Estimated by a model fitted to DFT

ML-estimated r2SCAN+rVV10 gives P-3m1 Sc2C(0001) on Fm-3m Co2FeAl(110) a work of interfacial separation of 3.68 J m-2.

ML-estimated r2SCAN+rVV10 gives P63/mmc Co(10-10) on P63/mmc Be(0001) a work of interfacial separation of 4.19 J m-2.

ML-estimated r2SCAN+rVV10 predicts that Im-3m Fe(111) on Fm-3m VN(100) has a work of interfacial separation of 3.21 J m-2.

ML-estimated r2SCAN+rVV10 predicts that Fm-3m Co2MnSi(110) on Fm-3m SrCl2(110) (remark: this method failed a lab check: work of separation) has a work of interfacial separation of 0.58 J m-2.